Estimated by a model fitted to DFT

[ML-r²SCAN+rVV10] cubic YZn(100)/hexagonal Ta3AlC2(0001) junction: work of separation (WoS) = 3.7 J/m2
[ML-r²SCAN+rVV10] monoclinic Ta2Se3(10-1)/cubic Laves phase MgCu2(110) junction: work of separation (WoS) = 1.2 J/m2
[ML-r²SCAN+rVV10] cubic ZrRu(100)/trigonal MgO2H2(0001) junction (remark: this method failed a lab check: work of separation): work of separation (WoS) = 0.9 J/m2
[ML-r²SCAN+rVV10] rhombohedral Y2C(0001)/monoclinic LuNbO4(110) junction (remark: this method failed a lab check: work of separation): work of separation (WoS) = 1.4 J/m2